Read every value below as a machine-learned estimate of what the stated method would give, not as a calculation or measurement. Some random noise has been added.

Note that the ML-predicted DFT-HSE06 binding energy (positive if they attract) (between neutral defects) for La on Ge's site next to interstitial Na in diamond-cubic Ge (Fd-3m) is 1.95 eV.
For the segregation energy (negative when the best interface site is more stable than a site inside the semiconductor) for substitutional In at the Si (111) face beneath a layer of NbNi₃ (remark: an idealized interface), the ML-predicted DFT-r2SCAN value is about -1.5 eV.
The ML-predicted DFT-r2SCAN solute segregation energy (energy with the dopant at its preferred interface site less that with it in the semiconductor) for interstitial Pd at the boundary between SiGe (110) and a film of ScGe (CrB type) (remark: an idealized interface) is -1.27 eV.
Going by ML-predicted r2SCAN+rVV10, the relaxed work of adhesion for MoC (10-10) (tungsten carbide structure) coated with RuAl (110), with Ti at a dose of 1.1e15 cm^-2 at the boundary (remark: this method has passed no lab check, and failed one on pairs that react) should be 5.1 J/m^2.
The binding energy (positive if they attract) (between neutral defects) for a vacancy of Zn next to Y on Zn's site in zinc-blende ZnS (F-43m), according to ML-predicted DFT-HSE06, is about 3.35 eV.
Next is the TiN (001)/Ti-terminated Ti₃AlC₂ (0001) (312 MAX structure) junction incorporating 11.3 atoms/nm² of S (remark: this method has passed no lab check, and failed one on pairs that react), where ML-predicted r2SCAN+rVV10 puts the relaxed work of separation (cost per unit area of detaching the film, with the impurity on the more favourable face) at 1.55 J/m^2.
For the interface segregation energy (referenced to the dopant inside the semiconductor, negative if the best interface site attracts it) of the Se_Ge substitutional defect at the buried interface of NbGe₂-covered Ge (110) (remark: an idealized interface), ML-predicted DFT-r2SCAN yields -2.3 eV.
System: a complex of a Ge atom occupying a Sr lattice site and Pd at an interstitial site (Ge_Sr–Pd_i) in antiferrodistortive strontium titanium oxide; functional: ML-predicted DFT-HSE06; binding energy of the complex (energy cost of separating the pair) for neutral pair from neutral constituents: about 2.45 eV.
The entry for interstitial Ru at the boundary between Si (001) and a film of SiₓGe₁₋ₓO₂ (x = 0.9) (remark: an idealized interface; a learned potential made the glass) records the ML-predicted DFT-r2SCAN dopant segregation energy (best interface site relative to the semiconductor interior, negative if the interface is preferred) as -0.9 eV.
As for the CuAu (101)/TaC (001) (rock salt structure) interface with Cr at a dose of 1.4e15 cm^-2 (remark: this method has passed no lab check, and failed one on pairs that react), the work of adhesion (energy per area to part the interface into relaxed surfaces, leaving the impurity where the energy is lower) with ML-predicted r2SCAN+rVV10 comes out at 3.7 J/m^2.
Note that the ML-predicted DFT-r2SCAN segregation energy per dopant atom for interstitial Al at the Si (111) face beneath a layer of LaSe (relaxed from COD 1539378) (remark: an idealized interface) is -2.4 eV.
With the ML-predicted DFT-HSE06 functional, the pair binding energy (> 0 is attractive) for neutral pair from neutral constituents for the (Ni<sub>i</sub> + N<sub>O</sub>) complex in bixbyite diindium trioxide works out to 2.58 eV.
The table lists the ML-predicted DFT-HSE06 defect binding energy (pair and separate parts all uncharged, positive means bound) for Bi substituting for Se next to the Sn_W substitutional defect in single-layer WSe₂ as 0.4 eV.
Note on titanium replacing molybdenum adjacent to ruthenium replacing molybdenum in 2H-molybdenum disulphide (#194): binding energy for neutral defects (> 0 is attractive) with ML-predicted DFT-HSE06 is 0.34 eV.
The E_bind (neutral defects, positive if bound) that ML-predicted DFT-HSE06 assigns to a S–Au defect pair (S(Si)–Au(i)) in Si is about 1.1 eV.
For Hf-terminated SrHfO₃ (101) (orthorhombic perovskite structure) covered first with 8.3e14 atoms/cm² of S and then with RuAl (110) (remark: not checked against measurements), the relaxed work of separation (cost per unit area of detaching the film, with the impurity on the more favourable face) at the ML-predicted DFT-r2SCAN level of theory is 0.19 J/m^2.
